Bi3Sr/amorphous ZrO2 was studied in ML-r2SCAN (remark: a learned potential made the glass), where its work of separation with slabs frozen at the interface geometry equals 1.37 J/m2. Within ML-r2SCAN, tetragonal Bi2Ge2O7 (I-42d, #122) is found to have a shear modulus of 41.8 GPa. orthorhombic Sc2Rb2Ge8SeS11 (Cmcm, #63) was studied in ML-r²SCAN+rVV10, where its conduction-band effective mass equals 0.58 m_e. Within ML-r2SCAN, a neutral arsenic-site vacancy in orthorhombic NbTaLu2As4 (P2_12_12_1, #19) (As-rich) is found to have a formation energy of 3.47 eV.